Machine-learning estimates (not calculations):

We ran ML-r2SCAN+rVV10 on a neutral S vacancy in LiNbSeS (R3m) (S-rich) and found that its defect formation energy is 4.2 eV.